ML-r²SCAN shifted to the HSE06 gap gives orthorhombic Cs4P2O3(SeO4)4 (#19) a predicted onset above band gap of 0.141 eV.